Estimated by a model fitted to DFT

cubic PrH<sub>2</sub>(110)/cubic ScRh<sub>3</sub>(111) stack; estimated r2SCAN+rVV10; work of separation: 2.59 J m⁻²
Ti(0001) on In2O3(11−20) (corundum structure); estimated r2SCAN+rVV10 (remark: this method failed a lab check: a work of adhesion's change between two substrates); work of separation: 5.47 J m⁻²
cubic ZrIr<sub>3</sub>(100)/tetragonal NbPd<sub>3</sub>(001) stack; estimated r2SCAN+rVV10; work of separation: 7.45 J m⁻²
BaTiF6(10-10) on a BaSnF6(10-10) substrate; estimated r2SCAN+rVV10; work of separation: 0.91 J m⁻²
cubic Mg<sub>2</sub>Ge(110)/cubic Rb<sub>2</sub>Se(110) stack; estimated r2SCAN+rVV10; work of separation: 0.68 J m⁻²
hexagonal AlB<sub>2</sub>(10-11)/orthorhombic CaB<sub>2</sub>O<sub>4</sub>(001) stack; estimated r2SCAN+rVV10 (remark: this method failed a lab check: work of separation); work of separation: 0.77 J m⁻²
R-3m PtCoO2(0001) on Im-3m Nb(110); estimated r2SCAN+rVV10; work of separation: 6.79 J m⁻²
Fm-3m NiSi2(110) on Pnma Ir2Si(100); estimated r2SCAN+rVV10; work of separation: 3.87 J m⁻²
Pbam Ru5Si3(010) on R-3m KHoS2(0001); estimated r2SCAN+rVV10 (remark: this method failed a lab check: work of separation); work of separation: 0.45 J m⁻²
Fm-3m Cu(110) on R-3m Bi2Te3(0001); estimated r2SCAN+rVV10 (remark: this method failed a lab check: work of separation); work of separation: 1.11 J m⁻²
Ir(001) on TaN(11−20) (ε-TaN structure); estimated r2SCAN+rVV10 (remark: this method has passed no lab check, and failed one on pairs that react); work of separation: 2.95 J m⁻²
interface between Sb(0001) and Al-terminated Nb<sub>2</sub>AlC(0001); estimated r2SCAN+rVV10 (remark: this method has passed no lab check, and failed one on pairs that react); work of separation: 1.12 J m⁻²
orthorhombic WTe<sub>2</sub>(001)/orthorhombic Ca<sub>3</sub>VN<sub>3</sub>(001) stack; estimated r2SCAN+rVV10 (remark: this method failed a lab check: work of separation); work of separation: 0.87 J m⁻²
cubic ScS(100)/cubic Cu<sub>3</sub>Au(100) stack; estimated r2SCAN+rVV10; work of separation: 1.62 J m⁻²
cubic Mo<sub>3</sub>Ge(110)/trigonal SiO<sub>2</sub>(01-11) stack; estimated r2SCAN+rVV10 (remark: this method failed a lab check: work of separation); work of separation: 2.59 J m⁻²
hexagonal AlB<sub>2</sub>(0001)/orthorhombic BaPd(111) stack; estimated r2SCAN+rVV10; work of separation: 2.21 J m⁻²
P4/mmm FePt(101) on Pm-3m RbHgF3(110); estimated r2SCAN+rVV10 (remark: this method failed a lab check: work of separation); work of separation: 1.41 J m⁻²
cubic PdAs<sub>2</sub>(100)/orthorhombic In<sub>4</sub>Se<sub>3</sub>(010) stack; estimated r2SCAN+rVV10 (remark: this method failed a lab check: work of separation); work of separation: 0.51 J m⁻²
cubic TmMg(100)/cubic HoRh(110) stack; estimated r2SCAN+rVV10; work of separation: 2.55 J m⁻²
P42/mnm CrO2(101) on P63mc InN(11-20); estimated r2SCAN+rVV10 (remark: this method failed a lab check: work of separation); work of separation: 1.51 J m⁻²
orthorhombic Cu<sub>3</sub>Sn(001)/hexagonal Hf(0001) stack; estimated r2SCAN+rVV10; work of separation: 3.38 J m⁻²
cubic Xe(100)/tetragonal KrF<sub>2</sub>(101) stack; estimated r2SCAN+rVV10; work of separation: 0.15 J m⁻²
hexagonal BeO(10-10)/rhombohedral RbHoS<sub>2</sub>(10-14) stack; estimated r2SCAN+rVV10; work of separation: 0.78 J m⁻²
cubic Cu(111)/orthorhombic NiSb<sub>2</sub>(010) stack; estimated r2SCAN+rVV10; work of separation: 1.78 J m⁻²
tetragonal Fe<sub>2</sub>B(001)/cubic Th(110) stack; estimated r2SCAN+rVV10; work of separation: 3.93 J m⁻²
cubic ScS(100)/hexagonal ZrNi<sub>3</sub>(10-11) stack; estimated r2SCAN+rVV10; work of separation: 2.53 J m⁻²
hexagonal AuSn(10-11)/cubic TiRu(100) stack; estimated r2SCAN+rVV10; work of separation: 3.7 J m⁻²
Im-3m K(111) on Pm-3m AuZn(100); estimated r2SCAN+rVV10; work of separation: 1.29 J m⁻²
Al(001) on TiC(110) (rock salt structure); estimated r2SCAN+rVV10 (remark: this method has passed no lab check, and failed one on pairs that react); work of separation: 3.73 J m⁻²
hexagonal TaGe<sub>2</sub>(10-11)/rhombohedral Fe<sub>2</sub>O<sub>3</sub>(01-12) stack; estimated r2SCAN+rVV10 (remark: this method failed a lab check: work of separation); work of separation: 1.64 J m⁻²
monoclinic V<sub>2</sub>O<sub>5</sub>(001)/cubic Cs<sub>2</sub>GeF<sub>6</sub>(111) stack; estimated r2SCAN+rVV10; work of separation: 0.14 J m⁻²
P63/mmc ZrNi3(0001) on I4/mmm MoSi2(001); estimated r2SCAN+rVV10; work of separation: 4.22 J m⁻²